Task: estimate the ML-r2SCAN+rVV10 with HSE06 band edges result for SrZn2As2 (0001) [P-3m1] covered by tungsten diselenide (0001) [P6_3/mmc].
Answer: valence band lineup (WSe2 measured from SrZn2As2) -0.66 eV

Task: estimate the ML-r2SCAN+rVV10 with HSE06 band edges result for Ca3BiN (110) [Pm-3m] covered by yttrium platinum antimonide (110) [F-43m].
Answer: valence band lineup (YPtSb measured from Ca3BiN) 0.26 eV

Q: What does ML-r2SCAN+rVV10 with HSE06 band edges give for indium phosphide (110) [F-43m] covered by CsAuCl3 (112) [I4/mmm], fit 3?
A: The valence band lineup (CsAuCl3 measured from InP) is -0.45 eV.

Task: estimate the ML-r2SCAN+rVV10 with HSE06 band edges result for cadmium telluride (110) [F-43m] covered by cadmium selenide (110) [F-43m].
Answer: valence band lineup (CdSe measured from CdTe) -0.51 eV

Q: What does ML-r2SCAN+rVV10 with HSE06 band edges give for gallium oxide (100) [C2/m] covered by bismuth telluride (0001) [R-3m]?
A: The valence band lineup (Bi2Te3 measured from Ga2O3) is 2.51 eV.

Task: estimate the ML-r2SCAN+rVV10 with HSE06 band edges result for iridium trifluoride (10-14) [R-3c] covered by tin monoxide (001) [P4/nmm].
Answer: valence band lineup (SnO measured from IrF3) 0.71 eV

Task: estimate the ML-r2SCAN+rVV10 with HSE06 band edges result for zirconium oxysulfide (110) [P2_13] covered by silicon (100) [Fd-3m].
Answer: valence band lineup (Si measured from ZrOS) 2.20 eV

Q: What does ML-r2SCAN+rVV10 with HSE06 band edges give for aluminum titanate (010) [Cmcm] covered by gallium phosphate (0001) [P3_121]?
A: The valence band lineup (GaPO4 measured from Al2TiO5) is -0.54 eV.